# Surrogate-model predictions for known or invented materials

With ML-r2SCAN, we obtain for Sc2TiCu (P6222) an interband part of Im ε(ω) at a photon energy of 5 eV of 6.05.
Calculations on InSbAs4S9 (C2/c) with ML-r2SCAN+rVV10 and r2SCAN yield an integrated IR intensity (strongest peak) of 1515 km/mol.
With ML-r2SCAN+rVV10, we obtain for Cl12 Pd1 S3 Sc6 Te5 (P21/c) a predicted smallest direct band-gap energy Eg,dir of 0.94 eV.
Calculations on Hf1 Pd6 Sn3 (Fdd2) with ML-r2SCAN yield a plasmonic figure of merit −ε′/ε″ at 633 nm of 0.15.